- RhPd₃Ga₂ in #26: ML-r2SCAN meta-GGA R(550 nm) 58.3 %
- Y₄MgZn₂Ga in #166: ML-r2SCAN meta-GGA R(550 nm) 52.8 %
- FeCu₂Ir in #119: ML-r2SCAN meta-GGA R(550 nm) 62.3 %
- ordered ScAs₅.₂₅P₁.₇₅Os₃ in #71: ML-r2SCAN meta-GGA R(550 nm) 45.8 %